formula & space group & functional & remark & predicted bandgap energy [eV] \\
\hline
Na24PbCu3F32 & Pm-3m & ML-HSEsol & - & 3.2 \\
LaYMgGeO$_{6}$ & P2$_{1}$ & ML-HSE06 & - & 6.3 \\
LiInSi & P4/nmm & ML-HSE06 & - & 0.0 \\
HfV$_{4}$O$_{12}$ & P2$_{1}$ & ML-HSE06 & - & 3.8 \\
elpasolite-type (NH$_{4}$)$_{2}$NaGaF$_{6}$ & - & ML-HSE06 & - & 8.5 \\
CuAl$_{3}$O$_{6}$ & Pnc2 & ML-HSE06 & - & 2.2 \\
NdLu$_{3}$Pa$_{4}$Te$_{16}$ & P$\bar{4}$m2 & ML-HSE06 & 4f levels left out & 0.0 \\
NaSrCdInS$_{4}$ & P2/m & ML-HSE06 & - & 2.4 \\